Machine-learning estimates, not calculations

- diamond cubic Si (Fd-3m), Ag_Si-C_i complex: surrogate HSE06 (remark: shallow levels aren't counted) ε(+1/0) − E_V 0.27 eV
- Hf0.5Zr0.5O2 in hafnia's polar orthorhombic form, with Hf and Zr in alternate (001) planes, substitutional Al on the Hf site in the first coordination shell of the Be_i defect: ML-HSE06 (remark: shallow levels aren't counted) ε(+2/+1) − E_V 0.45 eV
- theta-Al2O3 (C2/m), 1NN complex of one Ta atom in place of a host Al atom with the Mg_Al substitutional defect: ML-HSE06 (remark: shallow levels aren't counted) ε(+1/0) − E_V 4.52 eV
- monoclinic HfO2, nearest-neighbour configuration of substitutional Sc on the Hf site and the Be_i defect: ML-HSE06 (remark: shallow levels aren't counted) E(+1/-1) − E_VBM 4.66 eV
- C (Fd-3m), complex of interstitial hydrogen and a nitrogen interstitial: estimated HSE06 (remark: shallow levels aren't counted) thermodynamic +1/0 level above the valence band 0.68 eV
- wurtzite ZnO (P63mc), complex of Si substituting for Zn and one Cu atom in an interstitial position at nearest-neighbour separation: estimated HSE06 (remark: shallow levels aren't counted) E(+3/+1) − E_VBM 2.3 eV
- 4H-SiC, nearest-neighbor pair of an extra, interstitial C atom and a Mn atom occupying a C site: estimated HSE06 (remark: shallow levels aren't counted) transition level for +1/0 relative to the VBM 1.64 eV
- InGaZnO4 (P2/m), nearest-neighbour pair of Ba substituting for Zn and an interstitial O atom, an ordered alloy: surrogate HSE06 (remark: shallow levels aren't counted) transition level above valence band (+1/0) 0.86 eV
- CuAu-I ordered InGaAs2 (P-4m2), first-neighbour pair formed by W at a site normally held by In and the V_As defect, an ordered alloy: ML-HSE06 (remark: shallow levels aren't counted) transition level above valence band (+2/+1) 0.45 eV
- β-Si3N4 (P63/m), B on Si's site next to interstitial C: ML-estimated HSE06 (remark: shallow levels aren't counted) ε(-2/-3) referenced to the valence band edge 4.69 eV
- SiGe, ordered as zinc blende (the real alloy is random), complex of a F_i interstitial and a Ni atom at an interstitial site: estimated HSE06 (remark: shallow levels aren't counted) transition level above valence band (0/-1) 0.42 eV
- wurtzite AlN, As on N's site next to Fe on Al's site: ML-estimated HSE06 (remark: shallow levels aren't counted) ε(0/-1) − E_V 3.42 eV